Machine-learning estimates for real and hypothetical materials:

Formula; Space group; Functional; Result
Zn5Co2O8; Cm; ML-r²SCAN+U; volume per atom 11.4 Å^3/atom
CoAsS2; R-3m; ML-r2SCAN; spectral extent of optical hyperbolicity 0.422 eV
BaAg5Ga2; Immm; ML-r2SCAN; Fermi-level density of states 0.421 per eV per atom
Pt3CrO8; C2/m; ML-r²SCAN+rVV10; elastic modulus 165 GPa